Neural-network predictions for known or invented materials:

* a-Zr31Ti2.3O66.7: ML-r2SCAN+rVV10 (remark: a learned potential made the glass) mean bond length 2.12 Å
* potassium lithium lead fluoride (KLiPbF6) (No. 163): ML-r2SCAN shifted to the HSE06 gap efficiency of an ideal solar cell 0.5 μm thick by direct absorption 0 %
* dysprosium mercury zirconium sulfide (Dy3HgZrS7) (No. 173): ML-r2SCAN+rVV10 (remark: 4f moments left out) net moment 0.00 μB/atom
* Pt-Ag-In compound Pt3AgIn4 (No. 166): ML-r²SCAN width of hyperbolic range 0.00 eV
* Pt6Ga5Sn (Immm): ML-r²SCAN rms Fermi velocity 9 ×10⁵ m/s
* Rb3AsS4 (Pnma): ML-r2SCAN+rVV10 shifted to the HSE06 gap birefringence at 589 nm 0.024
* Ni6PtCu5 (Pca21): ML-r²SCAN bulk over shear modulus 2.7
* lanthanum osmium aluminum silicide (LaOs2Al2Si) (No. 123): ML-r²SCAN reflectance (dip in reflectance) 37 %